| compound | functional | remark | work of interfacial separation [J/m²] |
|---|---|---|---|
| orthorhombic FeAl3Si2 (001) covered by orthorhombic FeSe2 (010) | ML-r²SCAN+rVV10 | this method failed a lab check | 2.2 |
| hexagonal Ni (10-10) covered by β-Ta2N (0001) | ML-r²SCAN+rVV10 | this method failed a lab check | 5.6 |